We used a machine-learned model to estimate what the named method would give for every value below; these are not calculations or measurements. Some random noise has been added.

We consider the Re(0001)/Mo2N(001) (anti-anatase type) junction incorporating 5.5 atoms of B per square nanometre (remark: this method has passed no lab check, and failed one on pairs that react), for which the ML-estimated r2SCAN+rVV10 relaxed work of separation (impurity left on the energetically preferred surface) is about 4.2 J m-2.
For a system consisting of W on Ge's site next to W on Ge's site in diamond-cubic Ge (Fd-3m), the ML-estimated HSE06 binding energy for neutral pair from neutral constituents (energy cost of separating the pair) is 1.32 eV.
ML-estimated r2SCAN | Cu(001)/MoB(112) (α-MoB type) with 3.9 Ti atoms per square nanometre between film and substrate (remark: not checked against measurements) | relaxed work of separation (impurity left on the energetically preferred surface) | about 3.6 J m-2
ML-estimated HSE06 predicts the E_bind (neutral pair from neutral constituents, energy cost of separating the pair) for the palladium-silver pair (Pd_Al–Agᵢ) in B3 aluminum arsenide to be 1.2 eV.
System: interstitial Cl trapped by the vacancy-dopant cluster BiV in α-Ge (remark: all defects neutral); functional: ML-estimated HSE06; interstitial trapping energy: 2.58 eV.
The short answer is that the ML-estimated r2SCAN segregation energy per dopant atom for the amorphous Ta0.7Ga0.3O2.2/Si(001) interface with an interstitial Pt atom (remark: an idealized interface; a learned potential made the glass) is -1.5 eV.
